Properties predicted by machine learning for known or invented materials (not simulated directly).

Compound & Symmetry & Theory & CBM effective mass [m_e] \\
\hline
LaAuO$_2$ & P2$_1$/m & ML-r²SCAN & 0.63 \\
FrSF5 & Pnma & ML-r²SCAN & 3.0 \\
HBr & C2/c & ML-r2SCAN+rVV10 & 0.45 \\
Nd$_2$(SO$_4$)$_3$ & C2/c & ML-r²SCAN & 4.3 \\
PoO2 & Pbca & ML-r²SCAN & 0.53 \\
Rb$_5$Br$_4$Cl & I4/mmm & ML-r2SCAN+rVV10 & 0.40 \\
MgMnCS$_4$ & Pnma & ML-r2SCAN+U & 1.46 \\
Ac$_3$YTa$_4$S$_{12}$O$_4$ & P-1 & ML-HSE06 with spin-orbit coupling where it matters, over all directions & 1.25 \\